Rough figures, taken from calculations and perturbed at random.

In the case of the Mo–vacancy complex (Mo_W–V_S) in 2H-tungsten disulphide (P63/mmc), the association energy (positive = bound) for Mo_W× + V_S× → (Mo_W-V_S)× from approximate HSE06 is -0.15 eV.
In this work, the hole injection barrier for the TiTe2/1L SnO contact (remark: this method failed a lab check: a barrier's change between two contacts, against spectra) at the approximate r2SCAN+rVV10 with HSE06 band edges level is about 1.41 eV.
[approximate r2SCAN] The ΔE_seg (In0.5Al0.5As bulk → interface) for C_As at the In0.5Al0.5As/In0.5Ga0.5As(001) interface (0.72×10¹⁴ per cm²) is about -0.04 eV.
Approximate HSE06 predicts the 3D migration energy barrier E_m for vacancy-assisted diffusion of substitutional N on C sites in carborundum (F-43m, 3C, q=+1) to be 4.05 eV.
With the approximate r2SCAN with HSE06 band edges functional, the hole injection barrier for AuIn2 on InGaAs2(001) (remark: this method failed its lab check) works out to about 1.31 eV.
When a film of MnPd(001) [P4/mmm] on YSb(100) [Fm-3m] is treated with approximate r2SCAN+rVV10, the work of separation W_sep is about 2.33 J/m².
The predicted ΔE_seg (GaN bulk → interface) for an interstitial chlorine atom at the interface of Al0.25Ga0.75N grown on (0001)-oriented GaN (2.85×10¹⁴ per cm²) (remark: a nearly equal site gives another shift), using approximate r2SCAN, is about -0.06 eV.
